Estimates, from a fitted model

For each compound: ML-estimated band gap [eV]; ML-estimated thermal conductivity [W/(m K)]
LiIn(SnSe₃)₂ 1.71 1.0
BaCsO 1.51 1.3
RbGa(SnS3)2 2.72 1.0
Sm₁.₉₈Sr₀.₀₂ScNbO₇ 3.84 1.0
Ga₁.₅Au₀.₅Se₃ 1.78 1.0
As₃P₃Pt 0.49 7.2
NaLi₃PTe₄ 1.71 0.9
Cu2TiWO6 1.77 1.9
MnAsS₃ 2.10 2.8
Sb₀.₀₄Tl₀.₉₆I 2.38 0.40
Ag₂SrGeSe₄ 1.38 0.51
La3W(BrO2)3 3.58 1.4
Zn₀.₀₈Cd₀.₉₂Se 1.77 4.0
Sr₀.₉₅Ca₀.₀₅ZrN₂ 1.67 5.2
K₁.₉₈Tl₀.₀₂S 2.10 3.1
KGa₀.₉Al₀.₁SnSe₄ 2.14 0.9
Rb₀.₂₃Cs₀.₇₇PbI₃ 1.89 0.24
Sr₂Ni₀.₃₆Zn₀.₆₄TeO₆ 3.92 1.9
Rb0.1Cs1.9O 1.70 0.9
Ge₀.₂₅Ca₀.₇₅I₂ 3.48 0.64
Na0.95Cs0.05F 10.78 7.8
NbP₀.₉Cl₀.₁O₅ 3.73 3.8
Al₂NiS₄ (No. 12) 1.54 3.7
Gd₀.₉₉Y₀.₀₁F₃ 8.47 3.3
NaAl₃Se₅ 3.52 1.7
Fe₀.₉₈Ni₀.₀₂I₃O₉ 2.12 1.9
Ba₄MoBr₂N₄ 2.37 1.5
YHoBi₆O₁₂ 2.86 1.0
NaNbTe₂O₇ 3.54 1.3
CuSnS3 1.21 1.6
Al₀.₂₉Ga₁.₇₁O₃ 5.16 8
Cs₃Ta₂Ag₃S₈ 2.73 0.62